Surrogate-model predictions

Formula  System  Theory  Remark  Result
monoclinic HfO2  Mg_Hf substitutional defect directly beside the Na_Hf substitutional defect  ML-HSE06  -  equilibrium binding energy at mid-gap -1.1 eV
α-quartz SiO2  substitutional Na on the Si sublattice beside a F_O substitution  surrogate HSE06  -  complex binding energy with E_F at mid-gap 4.7 eV
4H-SiC  single Si vacancy immediately neighbouring the P_Si substitutional defect  ML-HSE06  shallow levels aren't counted  ε(0/-1) above the valence band maximum 1.85 eV
wurtzite GaN  interstitial O directly beside the Ga_i defect  surrogate HSE06  -  binding energy with pair and constituents neutral 2.78 eV